Estimates for ideal, clean interfaces

orthorhombic CrB(010)/tetragonal HfO2(001) interface by ML-predicted r2SCAN+rVV10 (remark: this method failed a lab check: work of separation) => work of separation 2.22 J/m²
cubic Fe(110)/hexagonal CaAgAs(0001) interface by ML-predicted r2SCAN+rVV10 (remark: this method failed a lab check: work of separation) => work of separation 1.24 J/m²